ML-r²SCAN gives AlNi₅Ti₃Zn₈ (space group #4) an interband contribution to ε2 at 2 eV of 23.3.